At the ML-r²SCAN+rVV10 level, AlAsO4(0001)/ScTaO4(010) (remark: this method failed a lab check) shows an ideal work of separation (W_sep) of 1.58 J m⁻².
According to ML-r²SCAN+rVV10, VNi3(001)/Ge2ON2(010) (remark: this method failed a lab check) has an ideal work of separation (W_sep) of 3.52 J m⁻².
According to ML-r²SCAN+rVV10, TaB(010)/MgO(100) (remark: this method failed a lab check) has an ideal work of separation (W_sep) of 1.41 J m⁻².
According to ML-r²SCAN+rVV10, TaAs2(10-1)/Rb2Te(111), lattice match 2 (remark: this method failed a lab check) has an ideal work of separation (W_sep) of 0.38 J m⁻².
At the ML-r²SCAN+rVV10 level, AlSb(110)/Cu3VSe4(100) (remark: this method failed a lab check) shows an ideal work of separation (W_sep) of 0.63 J m⁻².
At the ML-r²SCAN+rVV10 level, Pd7Se4(100)/AlAs(110) (remark: this method failed a lab check) shows an ideal work of separation (W_sep) of 1.62 J m⁻².
According to ML-r²SCAN+rVV10, I41md TaP(001) on R-3 La4Ti3O12(10-14) (remark: this method failed a lab check) has an ideal work of separation (W_sep) of 2.24 J m⁻².
At the ML-r²SCAN+rVV10 level, Li(111)/TiTc(111) (remark: this method failed a lab check) shows an ideal work of separation (W_sep) of 2.56 J m⁻².
At the ML-r²SCAN+rVV10 level, P63/mmc Sm(0001) on P-4m2 AlInAs2(112) [zincblende (110)] (remark: this method failed a lab check) shows an ideal work of separation (W_sep) of 2.19 J m⁻².
According to ML-r²SCAN+rVV10, Co2MnGe(100)/MgAl2O4(110) (remark: this method failed a lab check) has an ideal work of separation (W_sep) of 1.62 J m⁻².
At the ML-r²SCAN+rVV10 level, Ag2SO4(011)/RbCaF3(110) (remark: this method failed a lab check) shows an ideal work of separation (W_sep) of 0.92 J m⁻².
At the ML-r²SCAN+rVV10 level, Ta(110)/BaAu2P4(001) (remark: this method failed a lab check) shows an ideal work of separation (W_sep) of 3.56 J m⁻².
According to ML-r²SCAN+rVV10, R-3c Ba3W2O9(11-20) on P42/mnm MgSb2O6(001), fit 2 (remark: this method failed a lab check) has an ideal work of separation (W_sep) of 1.29 J m⁻².
At the ML-r²SCAN+rVV10 level, RbHoS2(10-14)/CsSe(011) (Immm) (remark: this method failed a lab check) shows an ideal work of separation (W_sep) of 0.30 J m⁻².
According to ML-r²SCAN+rVV10, YScO3(001)/AlInAs2(100) [zincblende (110)] (remark: this method failed a lab check) has an ideal work of separation (W_sep) of 1.85 J m⁻².
According to ML-r²SCAN+rVV10, SrO(100)/ScAl3(110) (remark: this method failed a lab check) has an ideal work of separation (W_sep) of 1.30 J m⁻².
At the ML-r²SCAN+rVV10 level, CuAlS2(110)/YF3(010) (remark: this method failed a lab check) shows an ideal work of separation (W_sep) of 0.59 J m⁻².
According to ML-r²SCAN+rVV10, NbPd3(112)/ScAuSn(110) (remark: this method failed a lab check) has an ideal work of separation (W_sep) of 3.23 J m⁻².
According to ML-r²SCAN+rVV10, SrZnF4(112)/Bi2GeTe4(0001) (remark: this method failed a lab check) has an ideal work of separation (W_sep) of 0.30 J m⁻².
According to ML-r²SCAN+rVV10, LaMg3(110)/Rh2S3(001) (remark: this method failed a lab check) has an ideal work of separation (W_sep) of 2.73 J m⁻².
At the ML-r²SCAN+rVV10 level, CoPt(101)/Sb2TeSe2(0001) (remark: this method failed a lab check) shows an ideal work of separation (W_sep) of 1.15 J m⁻².
According to ML-r²SCAN+rVV10, YAg(110)/Ba2HfS4(001) (remark: this method failed a lab check) has an ideal work of separation (W_sep) of 1.10 J m⁻².
According to ML-r²SCAN+rVV10, Pnnm InS(010) on C2221 Y3TaO7(100) (remark: this method failed a lab check) has an ideal work of separation (W_sep) of 1.05 J m⁻².
At the ML-r²SCAN+rVV10 level, Mg(10-11)/CsAgO(100) (remark: this method failed a lab check) shows an ideal work of separation (W_sep) of 0.85 J m⁻².